Properties predicted by machine learning for real and hypothetical materials (not simulated directly):

Mg₇O₁₃Si₄ (#215) by ML-HSE → predicted energy band gap 3.95 eV
cubic ZnAl₂O₄(110)/orthorhombic Ca₂Sn(100) junction by ML-r2SCAN+rVV10 (remark: this method failed a lab check) → interfacial work of separation 1.81 J m⁻²